Predictions of a model fitted to DFT for real and hypothetical materials.

| compound | symmetry | system | functional | remark | result |
|---|---|---|---|---|---|
| amorphous Si39Mg36B15Fe10 oxide | - | - | ML-DFT (r2SCAN) | a learned potential made the glass | static relative permittivity ε_r 6.73 |
| AgBr₆RhZn | P3̄1c, trigonal | - | ML-r²SCAN+U and HSE06 | - | high-frequency dielectric constant ε_∞ 4.70 |
| CeS₆Sr₂ | P4₂/nmc, tetragonal | (1 1 2)-oriented surface | ML-r²SCAN+rVV10 | - | E_surf 0.66 J/m² |
| CaInS₃ | P1, triclinic | - | ML-DFT (r2SCAN) | - | K_0 42.0 GPa |
| W(110) on a Mo-terminated cubic perovskite-structured SrMoO₃(001) substrate | - | - | ML-r²SCAN+rVV10 | this method failed a lab check | interfacial work of separation 3.29 J/m² |
| α-AlF₆Li₃ | - | O substituting for F (O_F) | ML-r²SCAN with HSE06 band edges | further charges may be stable | (0/-) charge transition level above the VBM 4.52 eV |
| Bi₂In₄S | I4/mmm, tetragonal | - | ML-r²SCAN+rVV10 | - | estimated band-gap energy 0.00 eV |
| Fe–4H-SiC(0001̄) interface | - | - | ML-r²SCAN with HSE06 band edges | this method failed a lab check | electron barrier height 1.25 eV |
| Ru(0001) on a rhombohedral trifluoride-structured AlF₃(112̄0) substrate | - | - | ML-r²SCAN+rVV10 with HSE06 band edges | - | electron barrier height 2.28 eV |
| N₁₁Sc₃Si₆ | P4bm, tetragonal | (1 0 0)-oriented surface, from the bulk band edges | ML-hybrid DFT (HSE06) | - | ionization potential (IP) 5.71 eV |
| CaCu₄La₃ | P4/mmm, tetragonal | (1 1 0)-oriented surface | ML-DFT (r2SCAN) | - | work function 2.77 eV |
| F₇ScSr₂ | P2₁/c, monoclinic | - | ML-hybrid DFT (HSE06) | - | estimated band-gap energy 9.09 eV |
| amorphous Bi56Si44 oxynitride with 19% N | - | - | ML-r²SCAN+rVV10 | a learned potential made the glass | formation energy per atom (E_form) -1.85 eV/atom |
| tetragonal SnO(001)/tetragonal CaO₂(001) junction | - | - | ML-r²SCAN+rVV10 with HSE06 band edges | - | band offset VBM(SnO) − VBM(CaO₂) 1.87 eV |
| Ni₃O₆S₅Si₃Zn | Pc, monoclinic | - | ML-r²SCAN+U+rVV10 | - | estimated band-gap energy 0.21 eV |
| AgCoNiO₄ | P2/c, monoclinic | - | ML-DFT (r2SCAN) | - | static relative permittivity 12.6 |
| Ag₂GeS₃ | Imm2, orthorhombic | Ge self-interstitial (Geᵢ), in the growth that favours it most | ML-r²SCAN with HSE06 band edges | further charges may be stable | defect formation energy E^f for a mid-gap Fermi level 1.64 eV |
| Pnma BeAl2O4(101) on Pnma Ca3SiO(100) | - | - | ML-r²SCAN+rVV10 | this method failed a lab check | interfacial work of separation 1.85 J/m² |
| WP4O12 | C2/c | (110) surface | ML-r²SCAN+U+rVV10 | - | ionization potential (IP) 7.13 eV |
| Cu₃N₃Nb₂S | P2₁, monoclinic | (1 0 1)-oriented surface | ML-RPBE | - | DFT (RPBE) adsorption energy for N* 0.82 eV |
| B₃NSc₃ | Cmcm, orthorhombic | neutral vacancy on the B sublattice (V_B), B-rich | ML-DFT (r2SCAN) | - | energy of formation 2.59 eV |
| amorphous Al72Ta21Hf7 oxide | - | - | ML-r²SCAN+rVV10 | a learned potential made the glass | gravimetric density 5.16 g/cc |
| Sc4Cr2O9 | P-3c1 | - | ML-r²SCAN+U | - | K_0 198 GPa |
| a-Al₀.₆Zr₀.₄O₁.₇ on GaN | - | - | ML-r²SCAN with hybrid band edges | a learned potential made the glass; this method failed a lab check | conduction band offset (Al₀.₆Zr₀.₄O₁.₇ minus GaN) 2.08 eV |
| AcBr₇FePt₂ | P3₁21, trigonal | - | ML-r²SCAN+U | - | estimated band-gap energy 1.44 eV |
| Bi₃Nb₄O₁₆Y | C222, orthorhombic | - | ML-DFT (r2SCAN) | - | hole effective mass 1.58 m0 |
| Ba₃O₁₂PbSn₄ | Pmm2, orthorhombic | - | ML-DFT (r2SCAN) | - | high-frequency dielectric constant ε_∞ 4.57 |
| F₆MgNaTl | P4₂nm, tetragonal | - | ML-DFT (r2SCAN) | - | estimated band-gap energy 4.08 eV |
| In₄Sb₃ | Fmmm, orthorhombic | - | ML-DFT (PBEsol) | - | shear modulus 15.9 GPa |
| LaGa₀.₇₅Sc₀.₂₅O₃/KTaO₃ (substrate: GdScO₃(001)) | - | - | an ML model of a dielectric-dependent hybrid + SOC | this method failed a lab check | band offset CBM(KTaO₃) − CBM(LaGa₀.₇₅Sc₀.₂₅O₃) -2.76 eV |
| silicon aluminum magnesium oxide glass (Al/(Si+Al+Mg) = 0.19, Mg/(Si+Al+Mg) = 0.16) | - | - | ML-DFT (r2SCAN) | a learned potential made the glass | formation energy per atom (ΔE_f) -2.95 eV/atom |
| Na5Y4Si4O17 | I-4 | - | ML-hybrid DFT (HSE06) | - | estimated band-gap energy 0.65 eV |